According to ML-r2SCAN+U, O<sub>4</sub>RuSnZn (space group No. 74) (remark: without LO-TO splitting) has a highest optical phonon frequency at Γ of 652 1/cm. At the ML-r2SCAN+rVV10 level, Cu2MgGeTeSe3 (space group Amm2) (remark: without LO-TO splitting) shows a highest optical phonon frequency at Γ of 297 1/cm. According to ML-r2SCAN, Br<sub>7</sub>Ca<sub>6</sub>Eu<sub>2</sub>H<sub>9</sub> (space group No. 15) (remark: without LO-TO splitting) has a highest optical phonon frequency at Γ of 1185 1/cm. At the ML-r2SCAN level, Ta4Cu2Pd (space group I4/mmm) (remark: without LO-TO splitting) shows a highest optical phonon frequency at Γ of 248 1/cm. According to ML-r2SCAN, Cu<sub>2</sub>V (space group No. 129) (remark: without LO-TO splitting) has a highest optical phonon frequency at Γ of 297 1/cm. At the ML-r2SCAN level, B<sub>2</sub>CaMg<sub>3</sub>Na<sub>2</sub>Te<sub>8</sub> (space group No. 1) (remark: without LO-TO splitting) shows a highest optical phonon frequency at Γ of 623 1/cm. At the ML-r2SCAN+rVV10 level, Ba2HgF6 (space group P21/c) (remark: without LO-TO splitting) shows a highest optical phonon frequency at Γ of 408 1/cm. According to ML-r2SCAN, As<sub>3</sub>KMnS<sub>6</sub> (space group No. 159) (remark: without LO-TO splitting) has a highest optical phonon frequency at Γ of 396 1/cm. At the ML-r2SCAN level, Mo<sub>2</sub>Sr (space group No. 227) (remark: without LO-TO splitting) shows a highest optical phonon frequency at Γ of 236 1/cm. According to ML-r2SCANh, IIrO<sub>6</sub>Tl (space group No. 12) (remark: without LO-TO splitting) has a highest optical phonon frequency at Γ of 718 1/cm. According to ML-r2SCAN, Co5Ga3 (space group Cmmm) (remark: without LO-TO splitting) has a highest optical phonon frequency at Γ of 285 1/cm. At the ML-HSEsol level, Mg4Te3S (space group C2) (remark: without LO-TO splitting) shows a highest optical phonon frequency at Γ of 333 1/cm. At the ML-r2SCANh level, O<sub>4</sub>SbY (space group No. 33) (remark: without LO-TO splitting) shows a highest optical phonon frequency at Γ of 784 1/cm. At the ML-r2SCAN level, CuPaSe<sub>3</sub>Tl (space group No. 63) (remark: without LO-TO splitting) shows a highest optical phonon frequency at Γ of 205 1/cm. According to ML-r2SCAN, Bi<sub>2</sub>O<sub>7</sub>Ru (space group No. 15) (remark: without LO-TO splitting) has a highest optical phonon frequency at Γ of 775 1/cm. According to ML-r2SCAN+U+rVV10, Ge<sub>6</sub>H<sub>12</sub>MnO<sub>14</sub>P<sub>2</sub> (space group No. 2) (remark: without LO-TO splitting) has a highest optical phonon frequency at Γ of 3627 1/cm. According to ML-r2SCAN, Ba<sub>5</sub>FO<sub>12</sub>V<sub>3</sub> (space group No. 176) (remark: without LO-TO splitting) has a highest optical phonon frequency at Γ of 897 1/cm. At the ML-r2SCAN level, K6Ir2O9 (space group P1) (remark: without LO-TO splitting) shows a highest optical phonon frequency at Γ of 793 1/cm. According to ML-r2SCAN, CaCrMnO<sub>6</sub> (space group No. 163) (remark: without LO-TO splitting) has a highest optical phonon frequency at Γ of 726 1/cm. According to ML-r2SCAN, Cu2ZnInSe4 (space group I-42m) (remark: without LO-TO splitting) has a highest optical phonon frequency at Γ of 226 1/cm. According to ML-r2SCAN+U+rVV10, CaIn<sub>12</sub>Se<sub>2</sub> (space group No. 60) (remark: without LO-TO splitting) has a highest optical phonon frequency at Γ of 184 1/cm. At the ML-r2SCAN level, barium aluminate (space group No. 4) (remark: without LO-TO splitting) shows a highest optical phonon frequency at Γ of 901 1/cm. At the ML-r2SCAN level, Ir<sub>7</sub>PS<sub>10</sub>Si<sub>9</sub> (space group No. 65) (remark: without LO-TO splitting) shows a highest optical phonon frequency at Γ of 572 1/cm. According to ML-r2SCANh, calcium orthotellurate (space group No. 146) (remark: without LO-TO splitting) has a highest optical phonon frequency at Γ of 701 1/cm.